ML-r2SCAN+rVV10, without spin-orbit coupling, over all directions predicts that B₂Br₃CdF₂H₈La₃O₂ in P3 has a conduction-band effective mass of 1.56 mₑ. an ML model of a dielectric-dependent hybrid + SOC predicts that the SrSn₀.₅Zr₀.₅O₃–BiLuO₃ heterointerface, pseudomorphic on SrHfO₃(001) (remark: this method failed a lab check) has a VBO (SrZr₀.₅Sn₀.₅O₃ relative to BiLuO₃) of -1.61 eV. ML-DFT-r2SCAN gives Ga₄HfNi₄Sc₂ in Immm a bulk modulus B of 135 GPa. ML-r2SCAN+rVV10 with HSE06 band edges predicts that a film of PbSb₂O₆(101̄2) [P3̄1m] on RuAl₂(001) [Fddd] has a VBO (PbSb₂O₆ relative to RuAl₂) of -2.90 eV.